| Crystal | Theory | Remark | Electron Schottky barrier [eV] |
|---|---|---|---|
| Ni4B3 on AlGaN2(0001) | ML-r²SCAN with HSE06 band edges | this method failed a lab check | 2.16 |
| SiGe (110)–YIr₂ interface | ML-r²SCAN with HSE06 band edges | this method failed a lab check | 0.65 |
| Si (111)–Mo₂B interface | ML-r²SCAN with HSE06 band edges | this method failed a lab check | 0.50 |
| Si (110)–MoNi₃ interface, with segregated La | ML-r²SCAN with HSE06 band edges | this method failed a lab check | 0.41 |
| Ta5Sb4 on GaN(0001) | ML-r²SCAN with HSE06 band edges | this method failed a lab check | 0.48 |
| AlGaN₂ (0001)–TaV₂ interface | ML-r²SCAN with HSE06 band edges | this method failed a lab check | 1.14 |
| O-terminated diamond (110)–TiB interface | ML-r²SCAN with HSE06 band edges | this method failed a lab check | 3.08 |
| β-Ga₂O₃ (-201)–Mo₂B interface | ML-r²SCAN with HSE06 band edges | this method failed a lab check | 0.06 |
| Pt3Sn on CdSe(000-1) | ML-r²SCAN with HSE06 band edges | this method failed a lab check | 0.13 |
| Si (001)–CuAl₂ interface | ML-r²SCAN with HSE06 band edges | this method failed a lab check | 0.53 |
| N-terminated diamond (110)–LaPt₅ interface | ML-r²SCAN with HSE06 band edges | this method failed a lab check | 2.67 |
| 4H-SiC (000-1)–ZrC interface | ML-r²SCAN with HSE06 band edges | this method failed a lab check | 1.77 |
| AlGaAs₂ (001)–TiSb interface | ML-r²SCAN with HSE06 band edges | this method failed a lab check | 0.82 |
| β-Ga₂O₃ (100)–Pt₃Sn interface | ML-r²SCAN with HSE06 band edges | this method failed a lab check | 0.73 |
| c-BN (110)–LaNi₃ interface | ML-r²SCAN with HSE06 band edges | this method failed a lab check | 2.29 |
| β-Ga₂O₃ (100)–PtPb₄ interface | ML-r²SCAN with HSE06 band edges | this method failed a lab check | 0.42 |